Surrogate-model predictions

compound; space group; case; method; result
zinc-blende InP; F-43m; Ca on In's site next to interstitial H; ML-estimated HSE06; binding energy (p-type limit, EF = Ev, positive if bound) 0.75 eV
h-boron nitride; -; substitutional yttrium impurity at the boron site paired with a substitutional sulfur impurity at the nitrogen site; ML-predicted HSE06; binding energy (S_N^-1 + Y_B^0 → (S_N–Y_B)^-1, positive if bound) 1.91 eV
low quartz (silica); -; copper at an interstitial site paired with a substitutional lithium impurity at the silicon site; surrogate HSE06; binding energy (Li_Si^-1 + Cu_i^+1 → (Li_Si–Cu_i)^0, positive if bound) 3.45 eV
aluminum nitride; -; nitrogen interstitial paired with a substitutional iron impurity at the aluminum site; estimated HSE06; binding energy (p-type limit, EF = Ev, positive if bound) 0.11 eV
4H-silicon carbide; P63mc, #186; substitutional nitrogen impurity at the silicon site paired with a substitutional magnesium impurity at the silicon site; surrogate HSE06; binding energy (neutral defects, positive if bound) 2.6 eV
gallium arsenide; -; chlorine at an interstitial site paired with a substitutional chlorine impurity at the arsenic site; ML-HSE06; binding energy (neutral defects, positive if bound) 1.51 eV
CuAu-type InGaAs2; -; substitutional zinc impurity at the gallium site paired with a substitutional tin impurity at the gallium site, an ordered alloy; ML-predicted HSE06; binding energy (Sn_Ga^+1 + Zn_Ga^-1 → (Sn_Ga–Zn_Ga)^0, positive if bound) 0.26 eV
α-alumina; -; copper at an interstitial site paired with a substitutional carbon impurity at the aluminum site; ML-estimated HSE06; binding energy (C_Al^0 + Cu_i^+1 → (C_Al–Cu_i)^+1, positive if bound) 1.94 eV